Learned estimates of DFT results for known or invented materials (not calculations):

We ran ML-r2SCAN+rVV10 on SiBAlPbON glass (21.4 at.% Si, 11.8 at.% B, 5.7 at.% Al, 4.8 at.% Pb, 20.8 at.% O and 35.4 at.% N) (remark: a learned potential made the glass) and found that its density is 3.4 g/cm³.

When LaSiON glass (27.6 at.% La, 16.9 at.% Si, 16.1 at.% O and 39.4 at.% N) is calculated with ML-r2SCAN+rVV10 (remark: a learned potential made the glass), the density is 5.5 g/cm³.

We ran ML-r2SCAN+rVV10 on indium gallium magnesium tungsten oxide glass (Ga/(In+Ga+Mg+W) = 0.34, Mg/(In+Ga+Mg+W) = 0.22, W/(In+Ga+Mg+W) = 0.1) (remark: a learned potential made the glass) and found that its density is 5.8 g/cm³.

When zinc aluminum tungsten oxide glass (Al/(Zn+Al+W) = 0.37, W/(Zn+Al+W) = 0.22) is calculated with ML-r2SCAN+rVV10 (remark: a learned potential made the glass), the density is 5.1 g/cm³.

When glassy Zr-B-Co-Ni (26 at.% B, 16 at.% Co and 5 at.% Ni, balance Zr) is calculated with ML-DFT-r2SCAN (remark: a learned potential made the glass), the density is 6.7 g/cm³.

We ran ML-DFT-r2SCAN on glassy Co-Y-Zr (17 at.% Y and 11 at.% Zr, balance Co) (remark: a learned potential made the glass) and found that its density is 7.3 g/cm³.

When titanium silicon lanthanum oxide glass (Si/(Ti+Si+La) = 0.36, La/(Ti+Si+La) = 0.26) is calculated with ML-r2SCAN+rVV10 (remark: a learned potential made the glass), the density is 4.1 g/cm³.

When non-crystalline La2O3/B2O3-doped SiO2 (8.4 mol% La2O3 and 3.9 mol% B2O3) is calculated with ML-r2SCAN+rVV10 (remark: a learned potential made the glass), the density is 2.9 g/cm³.

When amorphous Ni59Al28Zr13 is calculated with ML-DFT-r2SCAN (remark: a learned potential made the glass), the density is 6.9 g/cm³.

We ran ML-DFT-r2SCAN on glassy Ni-Zr-Hf (24 at.% Zr and 8 at.% Hf, balance Ni) (remark: a learned potential made the glass) and found that its density is 9.0 g/cm³.

We ran ML-r2SCAN+rVV10 on aluminum tin zirconium oxide glass (Sn/(Al+Sn+Zr) = 0.22, Zr/(Al+Sn+Zr) = 0.19) (remark: a learned potential made the glass) and found that its density is 4.6 g/cm³.

We ran ML-DFT-r2SCAN on glassy Ni-B-Sc (22 at.% B and 8 at.% Sc, balance Ni) (remark: a learned potential made the glass) and found that its density is 7.7 g/cm³.

When amorphous Si64Ca28Mg8 oxynitride with 50% N is calculated with ML-r2SCAN+rVV10 (remark: a learned potential made the glass), the density is 2.9 g/cm³.

When HfTaGaON glass (15.3 at.% Hf, 14.6 at.% Ta, 7.5 at.% Ga, 31.3 at.% O and 31.3 at.% N) is calculated with ML-r2SCAN+rVV10 (remark: a learned potential made the glass), the density is 9.0 g/cm³.

We ran ML-r2SCAN+rVV10 on S-Te-Co glass (39 at.% Te and 18 at.% Co, balance S) (remark: a learned potential made the glass) and found that its density is 4.6 g/cm³.

We ran ML-DFT-r2SCAN on Fe-N-Bi-Ga glass (17 at.% N, 15 at.% Bi and 7 at.% Ga, balance Fe) (remark: a learned potential made the glass) and found that its density is 8.1 g/cm³.